Estimates, from a fitted model

ML-estimated band gap [eV]
Ag$_3$SCl = 1.23
Hg$_3$S$_2$ICl$_{0.5}$Br$_{0.5}$ = 2.34
Zr$_4$Ba$_5$S$_{13}$ = 1.37
Pb$_2$SrO$_5$ = 2.05
CaTb2CrO7 = 2.03
Tl$_{0.96}$In$_{0.9}$Sn$_{0.04}$Se$_2$ [I4/mcm] = 1.42
Ag$_3$Tb$_2$KSe$_5$ = 1.72
Hg$_3$O$_2$Br$_2$ = 2.22
Ga$_{0.1}$B$_{0.9}$Sb$_{0.66}$As$_{0.34}$ = 1.34
DyFO = 6.78
Cs$_{0.2}$Rb$_{0.8}$Ce$_2$CuS$_4$ = 1.78
Ba$_{0.2}$Ca$_{0.8}$Se = 3.61
LiDyCaTe$_3$ = 2.01
Sc$_4$Cl$_3$IO$_4$ = 4.22
SrCsGaS3 [Pnma] = 3.65
BiHgCuSe$_3$ [Cmcm] = 0.68
Zn$_{0.9799}$Cd$_{0.02}$O = 3.15
ErTlSe$_{1.5}$S$_{0.5}$ = 1.57
Ce$_2$RbBr$_7$ = 3.54
Cr$_4$GeS$_7$ = 1.03
AgGa0.6In0.4Te2 [I-42d] = 1.14
In$_3$K$_3$Ge$_7$Se$_{20}$ = 2.20
Cd$_{0.21}$Hg$_{0.79}$Br$_2$ = 3.26
Na$_2$Rb$_{0.01}$K$_{0.99}$Sb = 1.11
Ca$_3$BiP$_3$S$_{12}$ = 2.59
Hg$_2$BaS$_3$ = 2.05
Cr$_2$GeO$_4$ [Fddd] = 2.39
Na0.95Cs0.05Li2N = 1.86
Sn$_{0.03}$Te$_{0.97}$I = 1.09
Ni$_{0.15}$Co$_{0.85}$O = 3.11
AgErSrS$_3$ = 2.70
YPd$_{0.75}$Sn$_{0.25}$F$_7$ = 3.08